Estimates from a network trained on simulations for real and hypothetical materials (not calculations)

formula, space group, system, functional, remark, result
Rh3Mg, C2/m, -, ML-r2SCAN, -, Drude plasma frequency 5.3 eV
bcc W, -, dilute Ti impurity, ML-r2SCAN, -, solution energy referenced to the solute's elemental chemical potential -0.7 eV
Al2H2O6Ti, Pca2_1, -, ML-r2SCAN, -, modulus of rigidity 95 GPa
Au2BaGeSi, P4/nmm, -, ML-r2SCAN, -, Drude plasma frequency 5.0 eV
"NiClF7 (110) (I4/m) with a cubic Bi4Ge3O12 (100) overlayer, coincidence cell 2", -, -, ML-r2SCAN+rVV10 with HSE06 band edges, -, valence band discontinuity ΔE_v (positive if higher in the film) 1.8 eV
sodium magnesium tin telluride (Na2MgSnTe4), I-42m, (100) slab, ML-r2SCAN, -, surface formation energy 0.2 J/m²
tantalum vanadium iridium germanide (TaVIr2Ge2), Pm, -, ML-PBEsol, -, predicted energy gap 0.5 eV
K2MgO4Si, Pca2_1, -, "an ML model of a calculation of effective masses (r2SCAN on HSE06's structure, without spin-orbit coupling)", -, avg. m_h* 10 m_0
"amorphous silicon phosphorus boron oxide (P/(Si+P+B) = 0.27, B/(Si+P+B) = 0.21)", -, -, ML-r2SCAN+rVV10, a learned potential made the glass, tensile modulus 52 GPa
"a-Sb-S-Te-Zn (27 at.% S, 16 at.% Te and 14 at.% Zn, balance Sb)", -, -, ML-r2SCAN+rVV10, a learned potential made the glass, mass per unit volume 5.1 g/cm^3
Nb (110)/orthorhombic perovskite-structured YAlO3 (010) interface, -, -, ML-r2SCAN+rVV10, this method failed a lab check, work of separation (WoS) 2.7 J/m²
strontium indium nitride (Sr3In2N4), Pnna, -, ML-r2SCAN, -, high-frequency dielectric constant ε_∞ 6.4
Ni (111)/single-layer α-In2Se3 (octahedral In down) contact, -, -, ML-r2SCAN+rVV10, -, W_ad (unrelaxed) 1.9 J/m²
"amorphous silicon boron yttrium oxide (B/(Si+B+Y) = 0.32, Y/(Si+B+Y) = 0.32)", -, -, ML-r2SCAN+rVV10, a learned potential made the glass, mass per unit volume 3.3 g/cm^3
tantalum carbide (TaC), P-62m, (10-11) slab, ML-RPBE, -, ΔE_H (RPBE) -0.6 eV
BaCInNOSc3Zr, Cmcm, -, ML-r2SCAN, -, predicted energy gap 0.0 eV